At the ML-r2SCAN meta-GGA level, amorphous ZrO2-HfO2-La2O3-Al2O3 (molar ratio 39.5:33.1:16.6:10.8) (remark: a learned potential made the glass) shows a static dielectric constant ε_0 of 20.6.
At the ML-r2SCAN meta-GGA level, amorphous Al54Hf36Zr10 oxide (remark: a learned potential made the glass) shows a static dielectric constant ε_0 of 14.0.
At the ML-r2SCAN meta-GGA level, amorphous In2O3-K2O-B2O3-P2O5 (molar ratio 51:23:15:11) (remark: a learned potential made the glass) shows a static dielectric constant ε_0 of 10.6.
According to ML-r2SCAN meta-GGA, amorphous Ge43Si29Te28 (remark: a learned potential made the glass) has a static dielectric constant ε_0 of 19.6.
According to ML-r2SCAN meta-GGA, amorphous Si78Ni22 oxide (remark: a learned potential made the glass) has a static dielectric constant ε_0 of 4.58.
At the ML-r2SCAN meta-GGA level, amorphous HfO2-ZnO-Sc2O3 (molar ratio 73.5:24.5:2) (remark: a learned potential made the glass) shows a static dielectric constant ε_0 of 18.6.
According to ML-r2SCAN meta-GGA, amorphous NbO1.82N0.45 (remark: a learned potential made the glass) has a static dielectric constant ε_0 of 28.8.
At the ML-r2SCAN meta-GGA level, amorphous Hf90La6C4 oxynitride with 50% N (remark: a learned potential made the glass) shows a static dielectric constant ε_0 of 24.9.
At the ML-r2SCAN meta-GGA level, amorphous Al2O3-SiO2-ZrO2 (molar ratio 30.7:45.8:23.5) (remark: a learned potential made the glass) shows a static dielectric constant ε_0 of 8.3.
At the ML-r2SCAN meta-GGA level, amorphous HfO2-Ga2O3-Ta2O5-In2O3 (molar ratio 74.2:17:4.4:4.4) (remark: a learned potential made the glass) shows a static dielectric constant ε_0 of 16.9.
According to ML-r2SCAN meta-GGA, amorphous Al2O3-Nb2O5-Sc2O3 (molar ratio 50:40:10) (remark: a learned potential made the glass) has a static dielectric constant ε_0 of 15.0.
According to ML-r2SCAN meta-GGA, amorphous Si48Ti34Ni18 oxide (remark: a learned potential made the glass) has a static dielectric constant ε_0 of 8.7.
At the ML-r2SCAN meta-GGA level, amorphous Si0.65H0.35 (ρ = 1.891 g/cm³) (remark: a learned potential made the glass) shows a static dielectric constant ε_0 of 10.4.
At the ML-r2SCAN meta-GGA level, amorphous La2O3-TiO2-Ta2O5-ZrO2 (molar ratio 33.8:33.1:16.5:16.5) (remark: a learned potential made the glass) shows a static dielectric constant ε_0 of 23.3.
At the ML-r2SCAN meta-GGA level, amorphous Hf0.76Al0.14Sc0.1O0.75N0.75 (remark: a learned potential made the glass) shows a static dielectric constant ε_0 of 22.8.
According to ML-r2SCAN meta-GGA, amorphous Si50Zr27B23 oxide (remark: a learned potential made the glass) has a static dielectric constant ε_0 of 6.71.
At the ML-r2SCAN meta-GGA level, amorphous Al0.54Si0.46O1.03N0.46 (remark: a learned potential made the glass) shows a static dielectric constant ε_0 of 7.7.
According to ML-r2SCAN meta-GGA, amorphous Se60La22As18 (remark: a learned potential made the glass) has a static dielectric constant ε_0 of 19.7.
According to ML-r2SCAN meta-GGA, amorphous Al0.4Zr0.34Hf0.26O1.38N0.28 (remark: a learned potential made the glass) has a static dielectric constant ε_0 of 18.0.
At the ML-r2SCAN meta-GGA level, amorphous Bi37Sb33As30 (remark: a learned potential made the glass) shows a static dielectric constant ε_0 of 37.7.
At the ML-r2SCAN meta-GGA level, amorphous Ge10S90 (remark: a learned potential made the glass) shows a static dielectric constant ε_0 of 4.88.
According to ML-r2SCAN meta-GGA, amorphous Ta2O5-ZnO-GeO2 (molar ratio 30.7:47.1:22.2) (remark: a learned potential made the glass) has a static dielectric constant ε_0 of 15.0.
According to ML-r2SCAN meta-GGA, amorphous Si63N19H12Mo6 (ρ = 2.586 g/cm³) (remark: a learned potential made the glass) has a static dielectric constant ε_0 of 15.7.
At the ML-r2SCAN meta-GGA level, amorphous HfO2-ZrO2-Al2O3 (molar ratio 76:19.8:4.2) (remark: a learned potential made the glass) shows a static dielectric constant ε_0 of 19.4.
At the ML-r2SCAN meta-GGA level, amorphous GeO2-In2O3-Al2O3-ZnO (molar ratio 44:19.3:14:22.7) (remark: a learned potential made the glass) shows a static dielectric constant ε_0 of 11.2.
According to ML-r2SCAN meta-GGA, amorphous TeO2-Ta2O5 (molar ratio 69.3:30.7) (remark: a learned potential made the glass) has a static dielectric constant ε_0 of 21.4.
According to ML-r2SCAN meta-GGA, amorphous Ta66Hf28Zr6 oxide (remark: a learned potential made the glass) has a static dielectric constant ε_0 of 18.6.
At the ML-r2SCAN meta-GGA level, amorphous Se52Ge40Sb8 (remark: a learned potential made the glass) shows a static dielectric constant ε_0 of 20.2.
According to ML-r2SCAN meta-GGA, amorphous Ga52Se28S20 (remark: a learned potential made the glass) has a static dielectric constant ε_0 of 13.3.
At the ML-r2SCAN meta-GGA level, amorphous Sn50Ga27Al12Zn11 oxide (remark: a learned potential made the glass) shows a static dielectric constant ε_0 of 13.2.
According to ML-r2SCAN meta-GGA, amorphous La2O3-SiO2-B2O3 (molar ratio 32.1:57.1:10.7) (remark: a learned potential made the glass) has a static dielectric constant ε_0 of 13.1.
According to ML-r2SCAN meta-GGA, amorphous La2O3-Ta2O5-HfO2 (molar ratio 67:16.5:16.5) (remark: a learned potential made the glass) has a static dielectric constant ε_0 of 24.5.